Estimated by a model fitted to DFT

face-centered cubic Au (100)/tetragonal Hf3Ge (100) / surrogate r2SCAN+rVV10 / work of separation: 4.1 J/m²
D03-ordered Fe3Al (110)/tetragonal Ba2ZrO4 (001) / surrogate r2SCAN+rVV10 (remark: this method failed a lab check: work of separation) / work of separation: 1 J/m²
L12 ThRh3 (111)/cubic CoAl (100) / surrogate r2SCAN+rVV10 / work of separation: 4.4 J/m²
R-3m Bi4Se3(0001) on C2/m TaSb2(10-1) / surrogate r2SCAN+rVV10 / work of separation: 0.5 J/m²
B2 SmRh (100)/cubic TmMg (100) / surrogate r2SCAN+rVV10 / work of separation: 3.8 J/m²
tetragonal Ba2Nb5O9 (001)/orthorhombic CsPbBr3 (010) / surrogate r2SCAN+rVV10 (remark: this method failed a lab check: work of separation) / work of separation: 0.9 J/m²
CrSi2-type TaGe2 (10-11)/trigonal Ta2C (10-10) / surrogate r2SCAN+rVV10 / work of separation: 4.5 J/m²
tetragonal AgYTe2 (001)/cubic Cs2SnCl6 (100) / surrogate r2SCAN+rVV10 / work of separation: 0.3 J/m²
tetragonal TaRu (110)/tetragonal ZnGa2Se4 (100) / surrogate r2SCAN+rVV10 (remark: this method failed a lab check: work of separation) / work of separation: 2 J/m²
cubic LaPd3 (111)/orthorhombic BaI2 (001) / surrogate r2SCAN+rVV10 (remark: this method failed a lab check: work of separation) / work of separation: 0.8 J/m²
Fm-3m LaSe(100) on P63/mmc BN(0001) / surrogate r2SCAN+rVV10 (remark: this method failed a lab check: work of separation) / work of separation: 0.4 J/m²
tetragonal W2B (101)/monoclinic Bi2O3 (010) / surrogate r2SCAN+rVV10 (remark: this method failed a lab check: work of separation) / work of separation: 1.6 J/m²
orthorhombic CaTiO3 (001)/cubic Mg2Si (110) / surrogate r2SCAN+rVV10 / work of separation: 1.3 J/m²
orthorhombic IrGe (001)/cubic LiCl (100) / surrogate r2SCAN+rVV10 (remark: this method failed a lab check: work of separation) / work of separation: 0.4 J/m²
Cu3Au (111)/MoO2 (010) stack / surrogate r2SCAN+rVV10 (remark: this method has passed no lab check, and failed one on pairs that react) / work of separation: 1.1 J/m²
B35 CoSn (10-10)/cubic Ir (110) / surrogate r2SCAN+rVV10 / work of separation: 4.2 J/m²
cubic HfRu (100)/cubic Rb2Te (111) / surrogate r2SCAN+rVV10 (remark: this method failed a lab check: work of separation) / work of separation: 1 J/m²
CsCl-type HoRh (100)/body-centered cubic K (100) / surrogate r2SCAN+rVV10 / work of separation: 1.2 J/m²
hexagonal Zr3Al3C5 (0001)/hexagonal MoN (11-20) / surrogate r2SCAN+rVV10 / work of separation: 3.4 J/m²
P4/mmm FeNi(001) on R-3m BaNiF6(10-10) / surrogate r2SCAN+rVV10 (remark: this method failed a lab check: work of separation) / work of separation: 2.2 J/m²
α-Ti3AlC2 (0001)/L12 ScRh3 (111) / surrogate r2SCAN+rVV10 / work of separation: 4.7 J/m²
Mg (0001)/NbN (001) stack / surrogate r2SCAN+rVV10 (remark: this method has passed no lab check, and failed one on pairs that react) / work of separation: 1.4 J/m²
body-centered cubic W (110)/cubic Ir (111) / surrogate r2SCAN+rVV10 / work of separation: 6.5 J/m²
hexagonal AlN (10-10)/orthorhombic GaO2H (100) / surrogate r2SCAN+rVV10 / work of separation: 1.6 J/m²
cubic MgPd (110)/cubic Cu3TaSe4 (110) / surrogate r2SCAN+rVV10 (remark: this method failed a lab check: work of separation) / work of separation: 1.1 J/m²
β-Co (110)/monoclinic MgWO4 (010) / surrogate r2SCAN+rVV10 (remark: this method failed a lab check: work of separation) / work of separation: 0.9 J/m²
orthorhombic SrZrO3 (001)/cubic CdS (110) / surrogate r2SCAN+rVV10 / work of separation: 1.2 J/m²
MgCu2-type YNi2 (100)/orthorhombic K2PtS2 (001) / surrogate r2SCAN+rVV10 (remark: this method failed a lab check: work of separation) / work of separation: 1.3 J/m²
tetragonal BaTe2 (112)/tetragonal InGaP2 (100) [zincblende (110)] / surrogate r2SCAN+rVV10 / work of separation: 0.8 J/m²
P63/mmc Co(0001) on Pnna BiNbO4(010) / surrogate r2SCAN+rVV10 (remark: this method failed a lab check: work of separation) / work of separation: 0.6 J/m²
rhombohedral Bi3Se4 (0001)/CsCl-type YAg (100) / surrogate r2SCAN+rVV10 / work of separation: 3.8 J/m²
orthorhombic Nb2B3 (010)/cubic Ba3SnO (110) / surrogate r2SCAN+rVV10 / work of separation: 1.3 J/m²